Machine-learning estimates, not calculations

surrogate DFT-r2SCAN gives diffusion of O-site Se via O vacancies in orthorhombic hafnium dioxide (HfO2) (Pca21, #29) (polar orthorhombic, net charge 0) a migration barrier of 2.99 eV.
surrogate DFT-HSE06 gives Cd on Al's site next to Mo on Al's site in alpha-Al2O3 (R-3c) a binding energy (positive if they attract) (between neutral defects) of 3.97 eV.
estimated DFT-HSE06 predicts that the Ti-N pair (TiC–NC) in 4H-carborundum (remark: shallow levels aren't counted) has a transition level above valence band (+2/+1) of 0.45 eV.